These calculated values have been blurred a little, so none is exact.

In the approximate r2SCAN description of vacancy-assisted diffusion of substitutional Ge on Si sites in fluorite-type cobalt disilicide (Fm-3m, cubic), the highest TS energy among impurity hops is 1.41 eV.
Modelling the Cu₂WS₄/Bi₂Se₃ vdW heterojunction (remark: this method failed a lab check: barrier for holes) with approximate r2SCAN+rVV10 with HSE06 band edges, one finds that the ΔE_v (Bi₂Se₃ relative to Cu₂WS₄) is about -0.22 eV.
The value we adopt for the approximate r2SCAN E_seg per defect of the Cu Σ11(113) grain boundary with O at interstitial sites 1 and 2 is -0.1 eV.
The table lists the approximate r2SCAN+rVV10 with HSE06 band edges E_c − E_F at the interface for hexagonal Cd (0001) on tetragonal AgAlS₂ (110) (remark: this method failed a lab check: a barrier's change between two metals on one substrate) as 1.31 eV.
Here the unrelaxed work of separation W_sep for 1L α-In₂Se₃ (tetrahedral In down) supported on Sn (101) is given by approximate r2SCAN+rVV10 as 0.24 J m⁻².
Our approximate HSE06 estimate of the ε(3-/4-) − E_v for vanadium (V, which isn't a vacancy) on Si's site next to a vacancy of Si in 4H-SiC (P63mc) (remark: vanadium_Si–v_Si(-4) may not be converged; vanadium_Si–v_Si can rearrange into a lower defect) is 3.35 eV.
The approximate HSE06 functional places the pairing energy (Fermi energy at the valence band edge, > 0 is attractive) for P on Ge's site next to Sb on Si's site in zinc-blende SiGe (F-43m, an ordered alloy) (remark: P_Ge–Sb_Si(+2) can rearrange into a lower defect) at about -0.55 eV.
The approximate r2SCAN migration barrier ΔE_m in all three dimensions (upper limit) for Oᵢ diffusion in hcp cobalt (P6₃/mmc, hexagonal) is 0.80 eV.
Turning to Moᵢ diffusion in rutile germanium dioxide (P4₂/mnm, tetragonal, 5+ charge state, unpaired electrons: 1) (remark: r2SCAN's barrier changed by +0.49 eV from the smaller supercell to the larger, so it may not be converged in the cell's size), the approximate r2SCAN upper bound to the energy barrier for 2D migration in the (0 0 1) plane amounts to 2.7 eV.
For Sᵢ diffusion in β-silicon nitride (P6₃/m, hexagonal, neutral charge state), the energy barrier for migration along [0 0 1] expected from approximate r2SCAN is about 1.0 eV.
At the approximate HSE06 level, the interface segregation energy with respect to a bulk-like site in In₀.₅Ga₀.₅As for the Zn-for-Ga or Zn-for-In substitution at the heterointerface of In₀.₅Ga₀.₅As on (001)-oriented InP (1.43×10¹⁴ per cm²) is 0.05 eV.
For reference, the approximate r2SCAN+rVV10 with HSE06 band edges ΔE_c (ZrSSe relative to MoSTe) for the ZrSSe/MoSTe vdW heterojunction (remark: unreliable, as it has next to no gap) is about -1.4 eV.
Within approximate r2SCAN, the Q (diffusion) for vacancy-assisted diffusion of substitutional Mg on Ni sites in nickel (Ni) comes to about 2.76 eV.
Method: approximate r2SCAN; property: E_seg at the most stable site; structure: Mg in Ti at 900 K; value: -0.30 eV.
Going by approximate r2SCAN, the segregation energy from bulk Ge for selenium occupying the germanium site at the interface of GaAs grown on (110)-oriented germanium (1.46×10¹⁴ per cm²) should be -0.31 eV.
With exchange and correlation described by approximate HSE06, the migration barrier in the (0 0 1) plane for Asᵢ diffusion in hexagonal boron nitride (P6₃/mmc, hexagonal, 1- charge state) is about 0.39 eV.
We consider Nb on Ti's site next to a vacancy of O in tetragonal SrTiO3 (I4/mcm) (remark: sensitive to the host's soft mode; the perfect host can distort, which the reference lacks), for which the approximate HSE06 pairing energy (neutral pair from neutral constituents, > 0 is attractive) is about -0.51 eV.
